Values estimated by a neural network for materials that may not exist (not simulated directly):

Formula & Theory & Remark & Effective metal work function [eV] \\
\hline
PtY/amorphous SiO2 stack & ML-r2SCAN meta-GGA & a learned potential made the glass; this method failed a lab check & 3.3 \\